| compound | symmetry | case | theory | remark | result |
|---|---|---|---|---|---|
| CaTe2O6 | Cmcm | - | ML-DFT-r2SCAN | - | electronic permittivity 4.24 |
| LiNb3O8 | Ibam | - | ML-DFT-r2SCAN | - | energy of formation -2.83 eV per atom |
| (2 0 1)-oriented LaPdSb2 surface | P4/nmm | - | ML-r2SCAN+rVV10 | - | work function 4.07 eV |
| Ti2AlC on 6H-SiC(0001) | - | - | ML-r2SCAN with HSE06 band edges | this method failed a lab check | electron barrier 0.72 eV |
| As22Te66Se12 glass | - | - | ML-DFT-HSE06 | a learned potential made the glass | estimated gap without tail states 1.31 eV |
| Al4Fe | I4/m | - | ML-DFT-r2SCAN | - | plasma frequency 4.35 eV |
| MgNb3In2O10 | P21/c | - | ML-DFT-r2SCAN | - | energy of formation -2.53 eV per atom |
| PdH on BeTe(110) | - | - | ML-r2SCAN with HSE06 band edges | this method failed a lab check | electron barrier 1.70 eV |
| cubic ZnS(110)/chalcopyrite CaGeN2(110), lattice match 2 | - | - | ML-r2SCAN+rVV10 with HSE06 band edges | - | valence offset (film less substrate) 0.04 eV |
| crystalline AlTa–amorphous Al2O3 interface, with 2 O/nm² at the interface | - | - | ML-DFT-r2SCAN | a learned potential made the glass | unrelaxed work of separation 2.35 J/m² |
| (1 1 0)-oriented Cs2GeS3 surface | P-1 | - | ML-DFT-r2SCAN | - | surface energy 0.14 J/m² |
| Hg2Nb2O7 | Fd-3m | (211) surface | ML-DFT-r2SCAN | - | ionization potential 6.42 eV |
| BaCuGa2Si | Imm2 | - | ML-r2SCAN+rVV10 | - | estimated band gap 0.00 eV |
| (1 1 0)-oriented Ba2ZrGeO6 surface | P4/mmm | from the bulk band edges | ML-DFT-HSE06 | - | ionization potential 7.05 eV |
| Y3Ga2Si3 | Cmcm | - | ML-DFT-r2SCAN | - | resistivity at 300 K 49 μΩ cm |
| 1L MoSe2 on a TaN(110) electrode | - | - | ML-r2SCAN+rVV10 with HSE06 band edges | this method failed a lab check | electron barrier 0.57 eV |